Surrogate-model predictions

[ML-estimated r2SCAN+rVV10] CuPd(110)/Ta-terminated Ta2B(001) interface (remark: this method has passed no lab check, and failed one on pairs that react): interfacial cleavage energy = 4.7 J/m2
[ML-estimated r2SCAN+rVV10] I-42d MgSiAs2(100)/Pmc21 AlGaN2(010) [wurtzite (10-10)] interface: work of separation (WoS) = 1.6 J/m2
[ML-estimated r2SCAN+rVV10] P3121 Te(10-10)/P-3m1 SrMg2As2(10-11) interface: work of separation (WoS) = 0.4 J/m2
[ML-estimated r2SCAN+rVV10] Pmn21 TaIrTe4(001)/P42/nmc HfO2(001) interface (remark: this method failed a lab check: work of separation): work of separation (WoS) = 0.3 J/m2
[ML-estimated r2SCAN+rVV10] R-3c LaCuO3(11-20)/Fm-3m ThN(100) interface: work of separation (WoS) = 5.2 J/m2
[ML-estimated r2SCAN+rVV10] P-3m1 MgBr2(0001)/R-3 YI3(0001) interface: work of separation (WoS) = 0.2 J/m2
[ML-estimated r2SCAN+rVV10] Fm-3m ZrC(100)/Fm-3m ThO2(110) interface (remark: this method failed a lab check: work of separation): work of separation (WoS) = 1 J/m2
[ML-estimated r2SCAN+rVV10] Pm-3m TbZn(110)/P3221 SiO2(10-11) interface (remark: this method failed a lab check: work of separation): work of separation (WoS) = 2.8 J/m2